Estimates for ideal, clean interfaces

{"compound": "film of Fe3Al2Si4(010) (Cmcm) on Lu2Sn2O7(110) (Fd-3m)", "method": "ML-r2SCAN+rVV10", "remark": "this method failed a lab check: work of separation", "ideal work of separation (W_sep) [J/m2]": 2.53}
{"compound": "film of Ba2MgWO6(110) (Fm-3m) on BiInO3(010) (Pna2_1)", "method": "ML-r2SCAN+rVV10", "ideal work of separation (W_sep) [J/m2]": 1.17}
{"compound": "film of Ta(100) (Im-3m) on LaAlO3(01-12) (R-3c)", "method": "ML-r2SCAN+rVV10", "remark": "this method failed a lab check: work of separation", "ideal work of separation (W_sep) [J/m2]": 1.77}
{"compound": "film of FeNi3(100) (Pm-3m) on HgIn(11-20) (R-3m)", "method": "ML-r2SCAN+rVV10", "ideal work of separation (W_sep) [J/m2]": 2.44}
{"compound": "film of HfMo2(100) (Fd-3m) on AlGaN2(100) (Pmc2_1) [wurtzite (11-20)]", "method": "ML-r2SCAN+rVV10", "remark": "this method failed a lab check: work of separation", "ideal work of separation (W_sep) [J/m2]": 3.61}
{"compound": "film of Nb3Sn(100) (Pm-3n) on Fe(100) (Im-3m)", "method": "ML-r2SCAN+rVV10", "ideal work of separation (W_sep) [J/m2]": 3.72}
{"compound": "film of AgGaS2(110) (I-42d) on MgCl2(0001) (P-3m1)", "method": "ML-r2SCAN+rVV10", "ideal work of separation (W_sep) [J/m2]": 0.16}
{"compound": "film of Zr5Ge3(0001) (P6_3/mcm) on BaMg2As2(0001) (P-3m1)", "method": "ML-r2SCAN+rVV10", "remark": "this method failed a lab check: work of separation", "ideal work of separation (W_sep) [J/m2]": 2.28}
{"compound": "Cmcm VB(010) on I4/mmm Sr2TiO4(001)", "method": "ML-r2SCAN+rVV10", "remark": "this method failed a lab check: work of separation", "ideal work of separation (W_sep) [J/m2]": 1.21}
{"compound": "film of YSi2(001) (I4_1/amd) on KCl(100) (Fm-3m)", "method": "ML-r2SCAN+rVV10", "remark": "this method failed a lab check: work of separation", "ideal work of separation (W_sep) [J/m2]": 0.27}
{"compound": "film of Ti3AlN(111) (Pm-3m) on PdHg(101) (P4/mmm)", "method": "ML-r2SCAN+rVV10", "ideal work of separation (W_sep) [J/m2]": 3.43}
{"compound": "film of ScSe(100) (Fm-3m) on HfTe3(001) (P2_1/m)", "method": "ML-r2SCAN+rVV10", "ideal work of separation (W_sep) [J/m2]": 1.16}
{"compound": "film of Ta3Al2C(110) (P4_132) on Pd2Ge(10-10) (P-62m)", "method": "ML-r2SCAN+rVV10", "ideal work of separation (W_sep) [J/m2]": 4.17}
{"compound": "film of Ti3AlN(110) (Pm-3m) on SrGd2O4(001) (Pnma)", "method": "ML-r2SCAN+rVV10", "remark": "this method failed a lab check: work of separation", "ideal work of separation (W_sep) [J/m2]": 2.49}
{"compound": "Pnnm PtGe2(101) on P63/mmc Mo2GaC(10-10)", "method": "ML-r2SCAN+rVV10", "ideal work of separation (W_sep) [J/m2]": 2.02}
{"compound": "P-3m1 Nd2O3(0001) on Fd-3m C(111)", "method": "ML-r2SCAN+rVV10", "ideal work of separation (W_sep) [J/m2]": 1.93}
{"compound": "film of SrTl(110) (Pm-3m) on AlNbO4(001) (C2/m)", "method": "ML-r2SCAN+rVV10", "remark": "this method failed a lab check: work of separation", "ideal work of separation (W_sep) [J/m2]": 0.76}
{"compound": "film of LiPb(11-20) (R-3m) on CuAlS2(110) (I-42d)", "method": "ML-r2SCAN+rVV10", "remark": "this method failed a lab check: work of separation", "ideal work of separation (W_sep) [J/m2]": 0.66}
{"compound": "wolframite-type MgWO4(−111) with an In(101) overlayer", "method": "ML-r2SCAN+rVV10", "remark": "this method failed a lab check: a work of adhesion's change between two substrates", "separation work [J/m2]": 0.38}
{"compound": "film of Ba3SiO5(112) (I4/mcm) on K3AuO(110) (Pm-3m)", "method": "ML-r2SCAN+rVV10", "ideal work of separation (W_sep) [J/m2]": 1.21}
{"compound": "film of SrPd5(10-10) (P6/mmm) on KCl(100) (Fm-3m)", "method": "ML-r2SCAN+rVV10", "remark": "this method failed a lab check: work of separation", "ideal work of separation (W_sep) [J/m2]": 0.48}
{"compound": "film of ThIr5(11-21) (P6/mmm) on LaNi2(111) (Fd-3m)", "method": "ML-r2SCAN+rVV10", "ideal work of separation (W_sep) [J/m2]": 3.74}
{"compound": "P-62m Pt2Ge(10-10) on Pm-3m SrMg(110)", "method": "ML-r2SCAN+rVV10", "ideal work of separation (W_sep) [J/m2]": 2.93}
{"compound": "film of ZnP2(001) (P4_32_12) on SrF2(111) (Fm-3m)", "method": "ML-r2SCAN+rVV10", "ideal work of separation (W_sep) [J/m2]": 0.37}